According to ML-r2SCAN meta-GGA, the (40-1) facet of monoclinic BiMg16P31Sn16 (C2) has an ionization potential of 5.28 eV.
At the ML-HSE06 + spin-orbit coupling level, the AlAs/CdSe heterojunction, strained to Si0.5Ge0.5 (001) (remark: this method failed a lab check) shows a conduction-band offset (CdSe minus AlAs) of -0.82 eV.
At the ML-r²SCAN with HSE06 band edges level, interstitial H in PbV(PO4)2 (C2/m) (in the growth that favours it most) (remark: further charges may be stable) shows a defect formation energy E^f for a mid-gap Fermi level of 0.12 eV.
According to ML-r²SCAN+rVV10 with HSE06 band edges, Pnnm FeAs2(010) covered by P42/mnm RuIn3(100) has a valence-band offset (RuIn3 minus FeAs2) of 0.67 eV.